formula, symmetry, case, theory, adsorption energy of H by RPBE [eV]
Sc6Co5Ru, Cmmm, (010) surface, ML-RPBE, -0.9